Sb0.51S0.36As0.07Se0.06 glass | ML-r2SCAN+rVV10 (remark: a learned potential made the glass) | Young's modulus E 24 GPa
barium lithium oxide BaLi2O2 (I41/amd) | ML-PBE0 | predicted energy band gap 5.1 eV
Mg2Pb2Se3O (Fmm2) | ML-r2SCAN+rVV10 | G 23 GPa
Sc-Rh-Sn compound Sc4RhSn12 (Im-3m) | ML-r2SCAN | E_form -0.3 eV per atom
Cr4GaAg2BiS10 (I-4) | ML-r2SCAN | average electron effective mass 1.8 mₑ
strontium zirconium oxide Sr6ZrO8 (Fm-3m) | ML-HSE06 | predicted energy band gap 5.3 eV
PmSmF6 (P321) | ML-r2SCAN+rVV10 | direction-averaged coefficient of linear thermal expansion (CLTE) at 300 K 13 ppm/K
monolayer PbI2 on Ru(10-10) | ML-r2SCAN+rVV10 with HSE06 band edges (remark: this method failed a lab check) | electron Schottky barrier 0.2 eV